Estimated by a model fitted to DFT

[ML-predicted r2SCAN+rVV10] cubic Cu3Au(111) on a hexagonal Ti3SiC2(0001) substrate: W_sep = 4.07 J/m²
[ML-predicted r2SCAN+rVV10] cubic Si(111) on a cubic AlP(111)A substrate: W_sep = 1.84 J/m²
[ML-predicted r2SCAN+rVV10] orthorhombic MoP2(010) on a monoclinic CuAl(10-1) substrate: W_sep = 1.81 J/m²
[ML-predicted r2SCAN+rVV10] cubic Mg2Si(110) on a cubic AlSb(110) substrate: W_sep = 1.67 J/m²
[ML-predicted r2SCAN+rVV10] P63/mmc Cr2AlC(0001) on Pm-3m HoTl(110): W_sep = 3.28 J/m²
[ML-predicted r2SCAN+rVV10] hexagonal Hf3Al3C5(0001) on a rhombohedral NaErS2(0001) substrate (remark: this method failed a lab check: work of separation): W_sep = 0.83 J/m²
[ML-predicted r2SCAN+rVV10] tetragonal TiAl(101) on an orthorhombic Cs2P3(001) substrate (remark: this method failed a lab check: work of separation): W_sep = 0.42 J/m²
[ML-predicted r2SCAN+rVV10] monoclinic Sb2AsS2(20-1) on a tetragonal BaTiO3(110) substrate: W_sep = 0.5 J/m²